NaSbO3/Ba0.5Sr0.5Sn0.5Ti0.5O3, pseudomorphic on LaAl0.75Sc0.25O3(001); an ML model of a dielectric-dependent hybrid + SOC (remark: this method failed a lab check); barrier height for electrons going from the first layer to the second layer: 2.28 eV
NaTa0.75Sb0.25O3/LaAl0.75Y0.25O3 on NdScO3(001); an ML model of a dielectric-dependent hybrid + SOC (remark: this method failed a lab check); barrier height for electrons going from the first layer to the second layer: 2.11 eV
KTaO3/SrSn0.75Zr0.25O3, pseudomorphic on LaScO3(001); an ML model of a dielectric-dependent hybrid + SOC (remark: this method failed a lab check); barrier height for electrons going from the first layer to the second layer: 1.20 eV
K0.5Na0.5TaO3/Ba0.5Sr0.5Zr0.75Sn0.25O3 on BaSnO3(001); an ML model of a dielectric-dependent hybrid + SOC (remark: this method failed a lab check); barrier height for electrons going from the first layer to the second layer: 1.95 eV
CaSnO3/LaScO3 on SrZrO3(001); an ML model of a dielectric-dependent hybrid + SOC (remark: this method failed a lab check); barrier height for electrons going from the first layer to the second layer: 2.44 eV
β-Al0.75In0.5Ga0.75O3/β-Ga2O3 on β-Al0.5In0.5GaO3(010); an ML model of a dielectric-dependent hybrid + SOC (remark: this method failed a lab check); barrier height for electrons going from the first layer to the second layer: -0.09 eV
Pb0.5Ca0.5ZrO3/LaIn0.75Sc0.25O3, pseudomorphic on Sr0.5Pb0.5HfO3(001); an ML model of a dielectric-dependent hybrid + SOC (remark: this method failed a lab check); barrier height for electrons going from the first layer to the second layer: 0.28 eV
PbHfO3/PbTiO3, pseudomorphic on Y0.5Bi0.5ScO3(001); an ML model of a dielectric-dependent hybrid + SOC (remark: this method failed a lab check); barrier height for electrons going from the first layer to the second layer: -0.65 eV
PbSnO3/NaNbO3 on KTaO3(001); an ML model of a dielectric-dependent hybrid + SOC (remark: this method failed a lab check); barrier height for electrons going from the first layer to the second layer: -0.44 eV
PbSn0.5Ti0.5O3/LaGa0.25Sc0.75O3 on BiScO3(001); an ML model of a dielectric-dependent hybrid + SOC (remark: this method failed a lab check); barrier height for electrons going from the first layer to the second layer: 2.38 eV
CaTi0.25Zr0.75O3/BaTiO3, pseudomorphic on SrTiO3(001); an ML model of a dielectric-dependent hybrid + SOC (remark: this method failed a lab check); barrier height for electrons going from the first layer to the second layer: -1.20 eV
K0.5Na0.5TaO3/Sr0.5Pb0.5TiO3 on K0.5Na0.5TaO3(001); an ML model of a dielectric-dependent hybrid + SOC (remark: this method failed a lab check); barrier height for electrons going from the first layer to the second layer: -0.15 eV
β-In0.5Al0.5GaO3/β-Ga0.75Al1.25O3, pseudomorphic on β-Al0.75In0.5Ga0.75O3(−201); an ML model of a dielectric-dependent hybrid + SOC (remark: this method failed a lab check); barrier height for electrons going from the first layer to the second layer: 0.74 eV
β-Al0.25In0.25Ga1.5O3/β-Al1.25In0.5Ga0.25O3, pseudomorphic on β-Al0.25Ga1.75O3(001); an ML model of a dielectric-dependent hybrid + SOC (remark: this method failed a lab check); barrier height for electrons going from the first layer to the second layer: 0.41 eV
Na0.5Ag0.5Ta0.5Nb0.5O3/Pb0.5Sr0.5TiO3, pseudomorphic on SrTiO3(001); an ML model of a dielectric-dependent hybrid + SOC (remark: this method failed a lab check); barrier height for electrons going from the first layer to the second layer: 0.13 eV
BaTiO3/SrGe0.5Sn0.5O3, pseudomorphic on LSAT(001); an ML model of a dielectric-dependent hybrid + SOC (remark: this method failed a lab check); barrier height for electrons going from the first layer to the second layer: -0.15 eV
LaGa0.75Sc0.25O3/Ba0.5Pb0.5HfO3 on PbHfO3(001); an ML model of a dielectric-dependent hybrid + SOC (remark: this method failed a lab check); barrier height for electrons going from the first layer to the second layer: -1.22 eV
PbTiO3/BaTi0.25Hf0.75O3, pseudomorphic on PrScO3(001); an ML model of a dielectric-dependent hybrid + SOC (remark: this method failed a lab check); barrier height for electrons going from the first layer to the second layer: 0.86 eV
Ba0.5Ca0.5TiO3/CaSnO3 on CaTiO3(001); an ML model of a dielectric-dependent hybrid + SOC (remark: this method failed a lab check); barrier height for electrons going from the first layer to the second layer: 0.92 eV
PbHfO3/SrSnO3, pseudomorphic on KNbO3(001); an ML model of a dielectric-dependent hybrid + SOC (remark: this method failed a lab check); barrier height for electrons going from the first layer to the second layer: 0.01 eV
PbSnO3/Sr0.5Ba0.5GeO3, pseudomorphic on SrTiO3(001); an ML model of a dielectric-dependent hybrid + SOC (remark: this method failed a lab check); barrier height for electrons going from the first layer to the second layer: -1.99 eV
β-Al1.5In0.25Ga0.25O3/β-Ga1.25Al0.75O3, pseudomorphic on β-Al2O3(001); an ML model of a dielectric-dependent hybrid + SOC (remark: this method failed a lab check); barrier height for electrons going from the first layer to the second layer: -0.16 eV
LaYO3/LaLuO3, pseudomorphic on PbZr0.75Sn0.25O3(001); an ML model of a dielectric-dependent hybrid + SOC (remark: this method failed a lab check); barrier height for electrons going from the first layer to the second layer: -0.04 eV
Ag0.5K0.5TaO3/LaSc0.75Al0.25O3, pseudomorphic on SrTiO3(001); an ML model of a dielectric-dependent hybrid + SOC (remark: this method failed a lab check); barrier height for electrons going from the first layer to the second layer: 2.60 eV
PbSnO3/SrSn0.75Hf0.25O3, pseudomorphic on Ba0.5Pb0.5Zr0.5Sn0.5O3(001); an ML model of a dielectric-dependent hybrid + SOC (remark: this method failed a lab check); barrier height for electrons going from the first layer to the second layer: 0.97 eV
AgNbO3/Pb0.5Ca0.5SnO3, pseudomorphic on LaScO3(001); an ML model of a dielectric-dependent hybrid + SOC (remark: this method failed a lab check); barrier height for electrons going from the first layer to the second layer: 1.01 eV
LaScO3/BaSnO3, pseudomorphic on BiGa0.75In0.25O3(001); an ML model of a dielectric-dependent hybrid + SOC (remark: this method failed a lab check); barrier height for electrons going from the first layer to the second layer: -3.24 eV
NaSbO3/PbTi0.5Hf0.5O3, pseudomorphic on LaAlO3(001); an ML model of a dielectric-dependent hybrid + SOC (remark: this method failed a lab check); barrier height for electrons going from the first layer to the second layer: 1.17 eV
BaZrO3/CaZrO3, pseudomorphic on PbZr0.5Sn0.5O3(001); an ML model of a dielectric-dependent hybrid + SOC (remark: this method failed a lab check); barrier height for electrons going from the first layer to the second layer: 0.64 eV
PbTi0.5Sn0.5O3/SrSnO3, pseudomorphic on PbZrO3(001); an ML model of a dielectric-dependent hybrid + SOC (remark: this method failed a lab check); barrier height for electrons going from the first layer to the second layer: -0.41 eV
PbHfO3/KSb0.5Nb0.5O3, pseudomorphic on BiInO3(001); an ML model of a dielectric-dependent hybrid + SOC (remark: this method failed a lab check); barrier height for electrons going from the first layer to the second layer: -0.50 eV
PbZr0.75Ti0.25O3/SrZr0.75Ti0.25O3 on KNbTe3(001); an ML model of a dielectric-dependent hybrid + SOC (remark: this method failed a lab check); barrier height for electrons going from the first layer to the second layer: 0.42 eV